non-crystalline Al30.1Y4.7Hf4.3O60.9 by ML-r2SCAN+rVV10 (remark: a learned potential made the glass) -> energy of formation ΔE_f -3.37 eV per atom
non-crystalline SbSeS (atomic ratio Sb:Se:S = 6:83:11) by ML-r2SCAN+rVV10 (remark: a learned potential made the glass) -> energy of formation ΔE_f 0.07 eV per atom